Predictions of a model fitted to DFT for materials that may not exist (not first-principles results)

We ran ML-r2SCAN on Ta4Nb3Co (P4/mmm, No. 123) and found that its elastic modulus is 154 GPa.
When CaCu5P (P4/mmm) is calculated with ML-r2SCAN, the elastic modulus is 99 GPa.